Neural-network predictions (not first-principles results):

When BaMgZn4As4 (P-3m1) is calculated with ML-hybrid DFT (HSE06), the estimated direct band gap is 0.94 eV.

We ran ML-hybrid DFT (HSE06) on Tl2N2F (R3) and found that its estimated direct band gap is 2.04 eV.